compound, space group, case, method, remark, result
"melt-quenched amorphous ScSrOxNy (Sc:Sr = 74:26, O:N = 83:17)", -, -, ML-r²SCAN, a learned potential made the glass, formation energy -2.97 eV/atom
rhodium (100)/bismuth diselenide (101̄) interface, -, -, ML-r2SCAN+rVV10, this method failed a lab check, work of separation 2.99 J/m²
C₃Tl₂Zr₄, P3̄m1, -, ML-r²SCAN, -, predicted band gap 0.00 eV
GeIn₆Zn₂, Immm, -, ML-r²SCAN, -, plasma frequency 6.62 eV
a-Br₂O₅/gallium nitride, -, -, ML-r2SCAN with hybrid band edges, a learned potential made the glass; this method failed a lab check, electron barrier 1.71 eV
MoS₄W, Cmm2, H interstitial, ML-r2SCAN+rVV10 with HSE06 band edges, further charges may be stable, transition level above valence band (+1/0) 0.95 eV
gallium antimonide (110)/actinium (100) interface, -, -, ML-r2SCAN+rVV10, this method failed a lab check, work of separation 1.75 J/m²
melt-quenched amorphous Nb₀.₈Zr₀.₁Al₀.₁O₂.₃₅, -, -, ML-r2SCAN with HSE06's shift, a learned potential made the glass; this method failed a lab check, predicted Tauc gap 4.22 eV